Surrogate-model predictions for materials that may not exist (not simulated directly).

Zn/Ru site exchange in Ru3Y4Zn (#123) (charge: 0) was studied in ML-r2SCAN meta-GGA, where its defect formation energy E_form of a closely spaced antisite pair equals -0.01 eV.

Ag and Zr on each other's sites in AgZrTeO6 (P-1) (charge: 0) was studied in ML-r2SCAN meta-GGA, where its defect formation energy E_form of a closely spaced antisite pair equals 1.29 eV.